These calculated values have been blurred a little, so none is exact.

Approximate HSE energy of partitioning from InP into In₀.₅Al₀.₅As for Bi in place of As or P at the interface of In0.5Al0.5As on InP(001) (1.43×10¹⁴ per cm²): about 0.09 eV.
For Ga- or In-site Zn at the In₀.₅Ga₀.₅As-on-InP(001) interface (1.43×10¹⁴ atoms/cm²), the dopant energy at the interface relative to that in bulk In₀.₅Ga₀.₅As at the approximate HSE level of theory is 0.05 eV.
The approximate HSE prediction for the association energy (neutral defects, positive means attraction) of Sn on Si's site next to Sn on Si's site in diamond cubic Si (Fd-3m) is -0.02 eV.
The n-SBH that approximate r²SCAN+rVV10 with HSE06 band edges assigns to the Cu(001)/polar orthorhombic hafnia-type HfO₂(110) interface is about 2.5 eV.
